Estimates for ideal, clean interfaces

When orthorhombic yttrium monosilicide (010)/hexagonal niobium digermanide (0001) is calculated with ML-predicted r²SCAN+rVV10, the ideal work of separation (W_sep) is 2.52 J m⁻².

We ran ML-predicted r²SCAN+rVV10 on orthorhombic Y3Ge5(010)/hexagonal ThNi2(10-10) and found that its ideal work of separation (W_sep) is 3.41 J m⁻².